A fitted model's guesses for real and hypothetical materials.

With ML-r²SCAN+rVV10 and r²SCAN, we obtain for K2CdGeS4 (space group #5) a polaron binding energy E_pol (electron) of 49 meV.
Calculations on Ba3TaAs3O (space group P63mc) with ML-r²SCAN+rVV10 and r²SCAN yield a polaron binding energy E_pol (electron) of 31 meV.
Calculations on Sb3Ir3Se2S (space group #12) with ML-DFT (r2SCAN) yield a polaron binding energy E_pol (electron) of 10 meV.
With ML-r²SCAN+rVV10 and r²SCAN, we obtain for CsAgBi4Te2Se6 (space group P2/c) a polaron binding energy E_pol (electron) of 13 meV.
With ML-DFT (r2SCAN), we obtain for LaMg2CaP3 (lanthanum magnesium calcium phosphide) (space group #194) a polaron binding energy E_pol (electron) of 36 meV.
Calculations on ordered Cd0.25Zn0.75Te (space group #215) with ML-r²SCAN+rVV10 and r²SCAN yield a polaron binding energy E_pol (electron) of 6 meV.
Calculations on Rb3InO3 (rubidium indium oxide) (space group #217) with ML-DFT (r2SCAN) yield a polaron binding energy E_pol (electron) of 101 meV.
Calculations on POF3 (space group #1) with ML-r²SCAN+rVV10 and r²SCAN yield a polaron binding energy E_pol (electron) of 182 meV.
Calculations on KHgSbS3 (space group #15) with ML-r²SCAN+rVV10 and r²SCAN yield a polaron binding energy E_pol (electron) of 49 meV.
Calculations on Cs2LiPO4 (space group #36) with ML-DFT (r2SCAN) yield a polaron binding energy E_pol (electron) of 129 meV.
With ML-r²SCAN+rVV10 and r²SCAN, we obtain for Cd2ZnSe3 (space group Imm2) a polaron binding energy E_pol (electron) of 9 meV.
Calculations on Ga2Sb2Te3S3 (space group Pc) with ML-r²SCAN+rVV10 and r²SCAN yield a polaron binding energy E_pol (electron) of 20 meV.
With ML-DFT (r2SCAN), we obtain for Y4Ag3Sn3H5Os (space group #2) a polaron binding energy E_pol (electron) of 24 meV.
Calculations on La8Y4Ho4S21O3 (space group #5) with ML-DFT (r2SCAN) yield a polaron binding energy E_pol (electron) of 96 meV.
With ML-DFT (r2SCAN), we obtain for DyNbO4 (dysprosium niobium oxide) (space group #141) a polaron binding energy E_pol (electron) of 178 meV.
With ML-DFT (r2SCAN), we obtain for Ba2NbN3 (space group C2/c) a polaron binding energy E_pol (electron) of 93 meV.
With ML-r²SCAN+rVV10 and r²SCAN, we obtain for Li2PaGeBr8 (space group #2) a polaron binding energy E_pol (electron) of 128 meV.
Calculations on YInSe3 (yttrium indium selenide) (space group #36) with ML-r²SCAN+rVV10 and r²SCAN yield a polaron binding energy E_pol (electron) of 27 meV.
With ML-r²SCAN+rVV10 and r²SCAN, we obtain for Ba3Ca3Mg3CdAs3P5 (space group Cc) a polaron binding energy E_pol (electron) of 30 meV.
With ML-DFT (r2SCAN), we obtain for Bi2GeO5 (space group C2/c) a polaron binding energy E_pol (electron) of 143 meV.
With ML-r²SCAN+rVV10 and r²SCAN, we obtain for CaLa4Pt2O8 (space group P1) a polaron binding energy E_pol (electron) of 141 meV.
With ML-DFT (r2SCAN), we obtain for Ba3Zr2GeO9 (space group #164) a polaron binding energy E_pol (electron) of 190 meV.
Calculations on La2Sn2O5 (lanthanum tin oxide) (space group #13) with ML-DFT (r2SCAN) yield a polaron binding energy E_pol (electron) of 107 meV.
Calculations on Ba5ZnO6 (barium zinc oxide) (space group #12) with ML-DFT (r2SCAN) yield a polaron binding energy E_pol (electron) of 171 meV.